Machine-learning estimates, not calculations

* Pm-3m ScAl3(100) on Pnnm OsP2(101): surrogate r2SCAN+rVV10 (remark: this method failed a lab check: work of separation) work of separation 3.33 J/m²
* orthorhombic LaRh(010) on a cubic CeO2(110) substrate: surrogate r2SCAN+rVV10 (remark: this method failed a lab check: work of separation) work of separation 1.96 J/m²
* Cmc21 Sr2Nb2O7(010) on F-43m GaAs(100): surrogate r2SCAN+rVV10 work of separation 0.73 J/m²
* Fm-3m ThN(100) on P-6m2 WN(10-10): surrogate r2SCAN+rVV10 work of separation 2.89 J/m²
* orthorhombic Ru4Si3(001) on a trigonal TiTe2(0001) substrate: surrogate r2SCAN+rVV10 work of separation 1.11 J/m²
* orthorhombic Cu3Ge(100) on an orthorhombic AlInN2(110) [wurtzite (10-10)] substrate: surrogate r2SCAN+rVV10 (remark: this method failed a lab check: work of separation) work of separation 1.73 J/m²
* P63/mmc C(0001) on Pm-3m HfRu(110): surrogate r2SCAN+rVV10 work of separation 1.01 J/m²
* monoclinic CoGe(001) on a tetragonal SrHBr(001) substrate: surrogate r2SCAN+rVV10 (remark: this method failed a lab check: work of separation) work of separation 0.63 J/m²
* hexagonal Sm(0001) on a B35 CoSn(20-21) substrate: surrogate r2SCAN+rVV10 work of separation 2.91 J/m²
* rhombohedral PdCoO2(01-12) on a cubic Ni3Ge(111) substrate: surrogate r2SCAN+rVV10 work of separation 2.23 J/m²
* cubic TbHg(100) on a tetragonal Mo2B(101) substrate: surrogate r2SCAN+rVV10 work of separation 3.76 J/m²
* Fm-3m HoN(100) on I-42m Zr3GeO8(001): surrogate r2SCAN+rVV10 work of separation 1.81 J/m²